Surrogate-model predictions

ML-estimated HSE06 gives Be on Si's site next to Be on Si's site in diamond cubic Si (Fd-3m) a neutral-state association energy of -0.15 eV. estimated HSE06 gives a complex of nitrogen replacing an oxygen atom and a potassium interstitial in monoclinic ZrO2 (remark: shallow levels aren't counted) a thermodynamic charge transition level (+5/+3) from the valence band of 1.44 eV. ML-predicted HSE06 predicts that Mg on In's site next to Sc on In's site in zinc-blende InP has a binding energy (Fermi level at the valence band's top) of -0.02 eV. estimated HSE06 predicts that the V_O-K_i complex in alpha-quartz SiO2 (remark: shallow levels aren't counted) has a ε(0/-1) − E_V of 6.39 eV. ML-predicted HSE06 predicts that Na on Ca's site next to interstitial Ni in fluorite CaF2 (remark: shallow levels aren't counted) has a transition level for 0/-1 relative to the VBM of 5.79 eV. ML-predicted HSE06 predicts that a Fe_Hf substitution next to interstitial fluorine in monoclinic HfO2 (remark: shallow levels aren't counted) has a position of the +1/0 level above the VBM of 0.58 eV. ML-predicted HSE06 gives the Sn_La-Zr_La pair in hexagonal La2O3 (P-3m1) a defect-pair binding energy for Sn_La(-3) + Zr_La(-1) → Sn_La–Zr_La(-4) of 0.34 eV. ML-predicted r2SCAN gives mobile interstitial Re carrying total charge +1 in zinc-blende GaSb a migration energy of 0.98 eV. estimated HSE06 predicts that Co interstitial in the +1 charge state in TiO2 (rutile) has a migration enthalpy of 0.81 eV. estimated HSE06 predicts that a vacancy on the Ge sublattice with substitutional In on the Ge site as its nearest neighbour in quartz-type GeO2 has a binding energy (Fermi level at the host's own trapped hole's level) of 2.64 eV. estimated HSE06 gives a nearest-neighbor pair of a vacant Ga site and Li in place of one In atom in CuAu-type InGaAs2 (an ordered alloy) (remark: shallow levels aren't counted) a transition level above valence band (0/-1) of 0.09 eV. ML-HSE06 gives the C_i-Mn_i pair in β-Ga2O3 a pair binding energy (C_i(0) + Mn_i(+1) → C_i–Mn_i(+1)) of 1.1 eV. estimated HSE06 predicts that one N atom in an interstitial position and the Si-on-Al substitution on neighbouring sites in alpha-Al2O3 (R-3c) has a binding energy (positive if they attract) (Si_Al(+1) + N_i(-1) → Si_Al–N_i(0)) of 0.87 eV. ML-estimated r2SCAN predicts that Se interstitial in charge state 0 in rhombohedral LaAlO3 has a rate-limiting migration barrier of 1.18 eV. ML-estimated HSE06 predicts that a single Fe interstitial immediately neighbouring substitutional Al on the Si site in β-Si3N4 (remark: shallow levels aren't counted) has a 0/-1 transition level relative to the CBM (downward) of 1.95 eV. estimated HSE06 gives the C_N substitutional defect in the first coordination shell of one In atom in place of a host B atom in h-BN (P63/mmc) (remark: shallow levels aren't counted) a transition level above valence band (+2/+1) of 0.3 eV. ML-predicted HSE06 predicts that one La atom in place of a host Hf atom and the C-on-Zr substitution side by side in Hf0.5Zr0.5O2 in hafnia's polar orthorhombic form, with Hf and Zr in alternate (001) planes has a binding energy when E_F lies at mid-gap of 0.94 eV. surrogate HSE06 gives Cu replacing a Si atom beside a Be atom occupying a Si site in orthorhombic Si2N2O a complex binding energy, Be_Si(0) + Cu_Si(0) → Be_Si–Cu_Si(0) of 1.16 eV. surrogate HSE06 gives beryllium replacing a gallium atom paired with tantalum on the gallium site in ZB GaAs (remark: shallow levels aren't counted) a transition level above valence band (0/-1) of 1.19 eV. surrogate r2SCAN predicts that La migration by the vacancy mechanism in Al (Fm-3m) (fcc, on Al's site, paired with a vacancy of Al) has a migration enthalpy of 1.69 eV. ML-predicted HSE06 gives the +1 state of the N interstitial in zinc-blende AlAs a hopping barrier for long-range diffusion of 1.77 eV. estimated HSE06 gives a complex of F at a C site and Zn substituting for C in C (Fd-3m) a binding energy with pair and constituents neutral of 6.73 eV. ML-predicted HSE06 gives Zn on Ge's site next to interstitial Li in germanium a binding energy (positive if they attract) (Fermi level at the conduction band's bottom) of 0.71 eV. surrogate HSE06 gives F at an O site paired with a N atom at an interstitial site in cubic Sc2O3 a binding energy when E_F lies at mid-gap of 0.71 eV.